Machine-learning estimates for known or invented materials.

Li1 Ni3 Zn2 [#123], (1 0 0) facet
functional: ML-RPBE
adsorption energy of OH by RPBE: -0.78 eV

Ag3 Cd2 Rb1 [#191], (0001) facet
functional: ML-RPBE
adsorption energy of CO by RPBE: -0.13 eV

Ba18 In6 Ir18 Nb2 Ta3 [#42], (0 0 1) facet
functional: ML-r²SCAN
adsorption energy of H by r2SCAN: -0.65 eV

WSiP3 [P63/mmc], (0001) surface
functional: an ML model of the study of adsorption in HSE06+D4 (starting from r2SCAN's structures)
adsorption energy of F by HSE06+D4: 0.83 eV

As1 Nb3 Sn5 [#5], (0 0 1) facet
functional: an ML model of the study of adsorption in HSE06+D4 (starting from r2SCAN's structures)
adsorption energy of CO by HSE06+D4: -1.82 eV

Al1 B2 Ir5 Ni2 [#127], (2 1 1) facet
functional: ML-RPBE
adsorption energy of H by RPBE: -0.59 eV

Cu1 Ir1 La1 Si2 [#129], (1 1 2) facet
functional: ML-RPBE
adsorption energy of O by RPBE: -1.17 eV

Au1 Zn3 [#221], (1 1 1) facet
functional: ML-r²SCAN
adsorption energy of H2O by r2SCAN: -0.26 eV

MnSi$_2$O$_4$·2H$_2$O [#15], (1 0 0) facet
functional: ML-RPBE
adsorption energy of O by RPBE: 2.32 eV

Cu4 Ge2 S3 Se3 [#31], (1 0 1) facet
functional: ML-r²SCAN
adsorption energy of O by r2SCAN: 1.74 eV

Hf2RuAs2 [Pnnm], (100) surface
functional: ML-BEEF-vdW, on RPBE's structures
adsorption energy of H by BEEF-vdW: -0.81 eV

Mn1 O6 Sr2 W1 [#225], (1 1 1) facet
functional: an ML model of the study of adsorption in HSE06+D4 (starting from r2SCAN's structures)
adsorption energy of OH by HSE06+D4: -0.52 eV

Rh1 Sn1 Sr2 [#160], (0001) facet
functional: ML-RPBE
adsorption energy of CO by RPBE: -0.86 eV

Sb3AsTe3 [R3m], (31-42) surface
functional: ML-RPBE
adsorption energy of H by RPBE: 0.51 eV

vanadium disilicide (VSi$_2$) [#180], (10-13) facet
functional: ML-RPBE
adsorption energy of H by RPBE: -0.08 eV

As1 Dy1 Sb2 Se6 [#11], (1 0 1) facet
functional: ML-r²SCAN
adsorption energy of H by r2SCAN: 0.46 eV